Approximate values: calculated results with some random noise added.

Here the CBO (Na0.5Ag0.5NbO3 − SrZr0.25Ti0.75O3) for the SrZr0.25Ti0.75O3–Na0.5Ag0.5NbO3 heterointerface, pseudomorphic on NdGaO3(001) (remark: this method failed a lab check: barrier for electrons) is given by approximate dielectric-dependent hybrid+SOC as -0.61 eV.
Based on approximate r2SCAN, the (0/−2) transition level above the valence band for a defect pair of a substitutional Al impurity at the Y site and an O self-interstitial (Al_Y–O_i) in bixbyite yttrium sesquioxide is estimated at 1.85 eV.
This section concerns H as an interstitial at the interface of Si0.5Ge0.5 on Ge(001) (1.55×10¹⁴ per cm²) (remark: the alloy is an ordered stand-in), whose impurity energy in bulk Si0.5Ge0.5 relative to bulk germanium in approximate HSE06 is about -0.25 eV.
The approximate HSE06 data give the CBO (Si0.75Ge0.25 − Si) for the Si0.75Ge0.25/Si(001) interface (remark: the alloy is an ordered stand-in) as about -0.08 eV.
What does approximate HSE06 give for the binding energy (EF = Ev + Eg/2, positive means attraction) of Ca on Ga's site next to F on N's site in wurtzite GaN (P63mc)? 1.77 eV.
Turning to the AlSb–InAlSb (In content 31.25%) heterointerface, pseudomorphic on Al0.375Ga0.625Sb(001), the approximate HSE06+SOC CBO (In0.3125Al0.6875Sb − AlSb) amounts to -0.06 eV.
In this work, the segregation energy relative to bulk germanium for thallium occupying the germanium site at the interface of GaAs grown on (110)-oriented germanium (1.46×10¹⁴ per cm²) at the approximate r2SCAN level is -0.1 eV.
Note on the Si–vacancy pair moving on the Cu sublattice in copper: diffusivity activation energy EA with approximate r2SCAN is about 2.0 eV.
The E_seg per defect that approximate r2SCAN (Ansatz, on a learned potential's structure, grain ang: 15, mesh ang: 32, relaxed ang: 10) assigns to a Σ = 5 (310) molybdenum grain boundary with phosphorus segregated to the tight substitutional site is -2.31 eV.
Property: bulk-to-site segregation energy; system: interstitial As in the amorphous film of an a-Ti0.50Si0.50/Si contact (site 3, 2 Ti and 6 Si neighbors, sample 6); approximate HSE06+SOC value: about 0.53 eV.
For a vertical YOI/SnO heterostructure of monolayers, we find the approximate r2SCAN+rVV10 with HSE06 band edges CBO (YOI − SnO) to be 0.04 eV.
For V2B3(111) with a hexagonal C(0001) overlayer, approximate r2SCAN+rVV10 gives the separation work as 0.43 J m⁻².
Applied to a defect pair of a substitutional N impurity at the O site and a substitutional Ti impurity at the In site (N_O–Ti_In) in bixbyite diindium trioxide, approximate HSE06 gives the (+2/0) transition level below the conduction band as about 0.76 eV.
